Estimated by a model fitted to DFT

[ML-predicted r2SCAN+rVV10] AlB2-type ThNi2 (0001)/rhombohedral Ge4As2Te7 (0001) (remark: this method failed a lab check: work of separation): interfacial work of separation = 2.1 J m⁻²
[ML-predicted r2SCAN+rVV10] cubic ZrC (100)/cubic LaSb (100): interfacial work of separation = 1.6 J m⁻²
[ML-predicted r2SCAN+rVV10] tetragonal BaTiO3 (210)/tetragonal Th2N2Te (103): interfacial work of separation = 2 J m⁻²
[ML-predicted r2SCAN+rVV10] Ag (001) on a MnP-type NiGe (111) substrate (remark: this method has passed no lab check, and failed one on pairs that react): interfacial work of separation = 2 J m⁻²
[ML-predicted r2SCAN+rVV10] Fm-3m LaTe(100) on Pm-3n Nb3Pt(100): interfacial work of separation = 2.1 J m⁻²
[ML-predicted r2SCAN+rVV10] cubic InSb (110)/orthorhombic LaGaO3 (100): interfacial work of separation = 0.7 J m⁻²
[ML-predicted r2SCAN+rVV10] Pm-3m SrHg(111) on Fd-3m LaRu2(111): interfacial work of separation = 2 J m⁻²
[ML-predicted r2SCAN+rVV10] hexagonal TaB2 (0001)/tetragonal Ti2N (110): interfacial work of separation = 5.4 J m⁻²
[ML-predicted r2SCAN+rVV10] tetragonal MoSi2 (110)/cubic CdSe (111)A (remark: this method failed a lab check: work of separation): interfacial work of separation = 1.2 J m⁻²
[ML-predicted r2SCAN+rVV10] hexagonal MnAs (10-10)/413 MAX phase AlTi4N3 (0001): interfacial work of separation = 3.1 J m⁻²
[ML-predicted r2SCAN+rVV10] hexagonal Nb2AlC (0001)/cubic TaN (100): interfacial work of separation = 4 J m⁻²
[ML-predicted r2SCAN+rVV10] hexagonal LaGa2 (0001)/tetragonal TiGa3 (001): interfacial work of separation = 2.5 J m⁻²